These calculated values have been blurred a little, so none is exact

Task: estimate the approximate HSE06 result for the (Si_C + Mg_C) complex in cubic diamond (carbon).
Answer: (+/0) charge transition level above the VBM 0.28 eV

Q: What does approximate HSE06 give for the (Hᵢ + Vac_Sb) complex in zinc-blende gallium antimonide in F4̄3m (remark: v_Sb–H_i(-1) can rearrange into a lower defect; v_Sb–H_i(-3) can rearrange into a lower defect; v_Sb–H_i can rearrange into a lower defect; at or just beyond a band edge in HSE06)?
A: The (-/3-) charge transition level above the VBM is 0.61 eV.

Q: What does approximate HSE06 give for the (Vac_O + Y_Hf) complex in hafnon (hafnium silicate)?
A: The binding energy of the complex (Y_Hf (q = -1) + Vac_O (q = 0) -> (Y_Hf-Vac_O) (q = -1), positive means attraction) is 0.5 eV.

Task: estimate the approximate HSE06 result for the (Liᵢ + C_Si) complex in α-quartz silica in P3₂21 (remark: C_Si–Li_i can rearrange into a lower defect).
Answer: binding energy of the complex (Fermi energy at the valence band edge, positive means attraction) -0.61 eV

Task: estimate the approximate HSE06 result for Mg on Zr's site next to Mg on Zr's site in monoclinic ZrO2 in P21/c.
Answer: binding energy of the complex (Mg_Zr (q = -2) + Mg_Zr (q = 0) -> (Mg_Zr-Mg_Zr) (q = -2), positive means attraction) 0.52 eV

Task: estimate the approximate HSE06 result for B on Si's site next to C on N's site in beta-Si3N4 in P63/m.
Answer: (-/2-) charge transition level above the VBM 3.19 eV

Task: estimate the approximate HSE06 result for C on N's site next to Sc on Al's site in wurtzite AlN in P63mc (remark: C_N–Sc_Al(+4) may not be converged; C_N(+5) may not be converged).
Answer: binding energy of the complex (Fermi energy at the valence band edge, positive means attraction) 0.34 eV

Q: What does approximate r2SCAN give for Ca hopping between interstitial positions in diamond-cubic silicon in Fd3̄m (doubly positive)?
A: The migration barrier in all three dimensions is 1.08 eV.

Q: What does approximate HSE06 give for the (Li_Ga + F_O) complex in β-gallium oxide in C2/m?
A: The (+/0) charge transition level above the VBM is 0.7 eV.

Task: estimate the approximate HSE06 result for the (Sn_Ge + N_Ge) complex in diamond-cubic germanium.
Answer: binding energy of the complex (N_Ge (q = +1) + Sn_Ge (q = 0) -> (N_Ge-Sn_Ge) (q = +1), positive means attraction) 0.44 eV

Q: What does approximate HSE06 give for N on P's site next to O on P's site in zinc-blende GaP in F-43m?
A: The binding energy of the complex (N_P (q = 0) + O_P (q = 0) -> (N_P-O_P) (q = 0), positive means attraction) is -0.12 eV.

Task: estimate the approximate HSE06 result for the (Fᵢ + La_Ca) complex in calcium fluoride (CaF₂) in Fm3̄m.
Answer: (+/0) charge transition level above the VBM 1.96 eV

Q: What does approximate HSE06 give for the (Hᵢ + P_Ge) complex in zinc-blende Si₀.₅Ge₀.₅ in F4̄3m (ordered alloy phase)?
A: The binding energy of the complex (neutral defects, positive means attraction) is 2.31 eV.

Task: estimate the approximate r2SCAN result for B hopping between interstitial positions in polar orthorhombic hafnium oxide in Pca2₁ (triply positive).
Answer: migration energy along [0 0 1] 0.52 eV

Q: What does approximate HSE06 give for the (Mg_Ga + Fe_Ga) complex in wurtzite gallium nitride?
A: The (0/-) charge transition level above the VBM is 0.43 eV.

Q: What does approximate HSE06 give for Hf on In's site next to Li on Zn's site in InGaZnO4 in P2/m (an ordered alloy)?
A: The (2+/+) charge transition level above the VBM is 0.07 eV.

Task: estimate the approximate HSE06 result for the (Vac_O + N_O) complex in C-type yttrium oxide.
Answer: binding energy of the complex (N_O (q = -1) + Vac_O (q = +1) -> (N_O-Vac_O) (q = 0), positive means attraction) 0.16 eV

Q: What does approximate r2SCAN give for Zn hopping between interstitial positions in zinc-blende aluminum arsenide in F4̄3m (doubly positive)?
A: The migration barrier in all three dimensions is 0.83 eV.

Task: estimate the approximate HSE06 result for the (Zr_Al + Ge_Al) complex in alpha-alumina (remark: some electrons of Ge_Al–Zr_Al(-4) may be the host's own; Ge_Al–Zr_Al(-4) may not be converged; the host may rearrange around Ge_Al–Zr_Al(-4); some electrons of Ge_Al(-3) may be the host's own).
Answer: binding energy of the complex (Ge_Al (q = -3) + Zr_Al (q = -1) -> (Ge_Al-Zr_Al) (q = -4), positive means attraction) 1.1 eV

Q: What does approximate r2SCAN give for Sb hopping between interstitial positions in rutile tin dioxide in P4₂/mnm (net charge +5) (remark: In r2SCAN a form with the displaced host atom further from the guest, or the host further rearranged, lies up to 0.4 eV below the lowest compact form)?
A: The migration energy along [0 0 1] is 1.94 eV.

Q: What does approximate HSE06 give for the (Vac_Sr + Al_Ti) complex in antiferrodistortive strontium titanate (remark: sensitive to the host's soft mode; the perfect host can distort, which the reference lacks; the host may rearrange around Al_Ti–v_Sr(0))?
A: The (0/3-) charge transition level above the VBM is 0.61 eV.

Task: estimate the approximate HSE06 result for F on S's site next to a vacancy of Mo in 2H-MoS2 in P63/mmc.
Answer: (0/-) charge transition level above the VBM -0.19 eV

Q: What does approximate HSE06 give for a vanadium atom occupying a Si lattice site adjacent to a P atom occupying a C lattice site in 4H-silicon carbide?
A: The binding energy of the complex (P_C (q = +1) + vanadium_Si (q = +1) -> (P_C-vanadium_Si) (q = +2), positive means attraction) is 0.3 eV.

Task: estimate the approximate HSE06 result for Si on Ge's site next to a vacancy of Ge in alpha-quartz GeO2 in P3121 (remark: Si_Ge–v_Ge(0) has rearranged away from the named sites; the host may rearrange around Si_Ge–v_Ge(0); the host may rearrange around Si_Ge–v_Ge(-2); Si_Ge–v_Ge can rearrange into a lower defect).
Answer: (0/2-) charge transition level above the VBM 4 eV

Task: estimate the approximate HSE06 result for the (Vac_As + S_As) complex in zinc-blende gallium arsenide in F4̄3m (remark: the host may rearrange around S_As–v_As(0); S_As–v_As can rearrange into a lower defect; v_As can rearrange into a lower defect).
Answer: binding energy of the complex (S_As (q = +1) + Vac_As (q = -1) -> (S_As-Vac_As) (q = 0), positive means attraction) 0.97 eV

Task: estimate the approximate HSE06 result for Al on In's site next to W on In's site in bixbyite In2O3 in Ia-3.
Answer: binding energy of the complex (neutral defects, positive means attraction) 0.1 eV

Task: estimate the approximate HSE06 result for the (Y_Hf + Ta_Hf) complex in ordered Hf₀.₅Zr₀.₅O₂ in Pc (ordered alloy phase) (remark: some electrons of Ta_Hf–Y_Hf(-4) may be the host's own).
Answer: (-/4-) charge transition level above the VBM 5.31 eV

Q: What does approximate r2SCAN give for Zr-vacancy-assisted migration of Zr-site Sn in rock-salt zirconium nitride in Fm3̄m?
A: The migration barrier in all three dimensions is 3.69 eV.

Q: What does approximate HSE06 give for the (Vac_O + Vac_O) complex in zircon (ZrSiO₄)?
A: The (2-/3-) charge transition level below the CBM is -0.07 eV.

Task: estimate the approximate HSE06 result for B hopping between interstitial positions in orthorhombic yttrium fluoride in Pnma (singly negative, unpaired electrons: 2) (remark: In HSE06 the form with 0 unpaired electrons is 0.13 eV lower, and its own barrier is 1.29 eV).
Answer: E_mig within the (1 0 0) plane 1.09 eV

Task: estimate the approximate HSE06 result for La-vacancy-assisted migration of La-site Sc in hexagonal lanthanum oxide in P3̄m1 (triply negative).
Answer: E_mig within the (0 0 1) plane 1.69 eV

Q: What does approximate HSE06 give for the (C_As + Be_B) complex in zinc-blende boron arsenide?
A: The binding energy of the complex (Be_B (q = -1) + C_As (q = -1) + h⁺ -> (Be_B-C_As) (q = -1), positive means attraction) is 0.28 eV.